Estimates, from a fitted model

For each compound: ML-estimated forbidden gap [electronvolts]; ML-estimated linear thermal expansion coefficient [ppm/K]; ML-estimated heat conductivity [W/(m K)]; ML-estimated Debye θ [K]; ML-estimated Young modulus [gigapascals]
Ca0.92Eu0.001Mg1.079Si2O6 [C2/c]: 7.9 9 6.1 670 174
Tl0.9Na0.1S: 1.4 21 0.395 145 30.6
HoFe2GdO6: 2.0 10 3.72 471 216
orthorhombic W2BiErS9 [Pnma, orthorhombic]: 1.4 10 1.05 214 51
Zn2Er3SrAs2P3: 0.9 11 1.56 291 107
Mg0.87Sr0.13O: 6.8 12 7.0 750 243
CuAl3As2S2: 2.2 6.9 4.96 365 94
PrEuCuSe3: 1.7 13 1.20 220 67
Mg0.05Ni0.95O: 3.8 11 18.5 607 232
Mg3SiHg3Se6S2: 2.0 9 0.58 189 45.5
Ga2Ca3P4: 1.6 12 3.05 369 89
La3MoCl3O6: 3.4 13 1.65 322 101
EuGa2Te3.84O0.16: 1.2 15 0.99 170 39.6
CdBa2SeO6: 3.1 12 2.85 381 142
RbInI3: 2.1 32 0.377 106 15.4
AuGeTe3: 0.58 15 0.80 158 38.5
Ag3TbTe3: 0.60 16 0.423 159 43.2
KCdBS3: 3.1 20 1.20 212 30.6
Cs2Eu2Se5Zn: 1.5 21 0.99 162 36.3
Gd2BaB4Cl2O9: 5.8 11 2.70 377 92
ErBaCsTe3: 2.3 20 0.86 146 34.8
Sr0.2Ba0.8AgB3S6: 2.8 14 1.12 228 33.2
triclinic B10Pb5.1Ba0.9O21 [P-1, triclinic]: 4.1 17 2.18 318 71
cubic BaIr0.66Zr0.34O3 [Pm-3m, cubic]: 0.67 9 2.26 356 151